Rough figures, taken from calculations and perturbed at random.

Based on approximate DFT-r2SCAN, the E_mig within the (0 0 1) plane for diffusion of C-site O via C vacancies in 4H-silicon carbide (net charge 0) is estimated at about 3.76 eV.
With exchange and correlation described by approximate DFT-r2SCAN, the E_mig within the (0 0 1) plane for P_i migration in bulk 2H-tungsten diselenide (singly positive) (remark: r2SCAN's barrier changed by +0.12 eV from the smaller supercell to the larger, so it may not be converged in the cell's size; At the lowest form or the saddle a carrier is only weakly bound, and spreads over much of the supercell) is 1.3 eV.
Evaluating the 3D migration energy barrier Em for Ag_i migration in monoclinic hafnia (singly positive) with approximate DFT-r2SCAN gives 2.78 eV.
Within the approximate DFT-HSE06 approximation, the migration barrier along [0 0 1] for Ar migration by the interstitial mechanism in SnO2 (P42/mnm, rutile, charge 0) takes the value 0.1 eV.
Note on As_i migration in wurtzite zinc oxide (triply positive) (remark: In r2SCAN a form with the displaced host atom further from the guest, or the host further rearranged, lies up to 0.4 eV below the lowest compact form): E_mig within the (0 0 1) plane with approximate DFT-r2SCAN is about 1.2 eV.
[approximate DFT-r2SCAN] The migration barrier along [0 0 1] for diffusion of N-site S via N vacancies in orthorhombic disilicon dinitride oxide (doubly positive) (remark: At the highest saddle the closed shell isn't the lowest electronic state) is about 4.58 eV.
Within approximate DFT-HSE06, the 3D migration energy barrier Em for Ti_i migration in zinc-blende gallium phosphide (singly positive, unpaired electrons: 3) comes to about 1.71 eV.
For the 3D migration energy barrier Em for Li_i migration in bixbyite yttria (singly positive), the approximate DFT-HSE06 value is about 0.8 eV.
The approximate DFT-HSE06 functional places the E_mig within the (0 0 1) plane for B_i migration in orthorhombic disilicon dinitride oxide (singly negative) at 3.7 eV.
